Estimates, from a fitted model

Columns: ML-estimated static dielectric constant; ML-estimated band gap [eV]; ML-estimated atomic volume Ω [Å^3]
triclinic Gd₄O₁₃Re₂ (#2) is 19, 2.61, 12.97
Sr₃Ge₃P₄S₃O₂₈ is 8.0, 6.17, 12.36
Br₉Cs₃In₂ is 7.6, 3.54, 36.1